{"formula": "CaAg/ZnS (110) Schottky junction", "xc": "ML-r²SCAN with HSE06 band edges", "remark": "this method failed a lab check", "Schottky barrier to the valence band [eV]": 2.52}
{"formula": "BaCa₂Y₃In₃Pd₂Au₄", "sg": "No. 8", "xc": "ML-r²SCAN", "11 component of the elastic stiffness tensor in Voigt notation [GPa]": 97}
{"formula": "CaBi₂GeO₆", "sg": "No. 9", "case": "Al_{Ge} center, growth conditions most conducive to defect formation", "xc": "ML-r²SCAN with HSE06 band edges", "remark": "further charges may be stable", "formation energy E_f of the defect with charge 0 for a Fermi level at the top of the valence band [eV]": 1.27}
{"formula": "In0.375Al0.625Sb/Al0.1875Ga0.8125Sb on MgS0.0625Te0.9375(001)", "xc": "ML-HSE06+SOC", "estimated energy gap of Al₀.₁₈₇₅Ga₀.₈₁₂₅Sb [eV]": 0.424}
{"formula": "BeGeO2", "sg": "I-42d", "case": "N on O's site", "xc": "ML-HSE06", "remark": "further charges may be stable", "(1−/0) acceptor level below the conduction band [eV]": 2.64}
{"formula": "Fd-3m YNi2(100) on Pbca HfO2(010), fit 3", "xc": "ML-r²SCAN+rVV10 with HSE06 band edges", "remark": "this method failed a lab check", "Schottky barrier to the valence band [eV]": 4.71}
{"formula": "ScIrZn₂ intermetallic", "sg": "No. 123", "xc": "ML-r²SCAN", "vl [km s⁻¹]": 4.60}
{"formula": "BaP2O6", "sg": "C2/c", "xc": "ML-r²SCAN shifted to the HSE06 gap", "optical absorption edge at 10 μm⁻¹ (direct transitions only) [eV]": 8.99}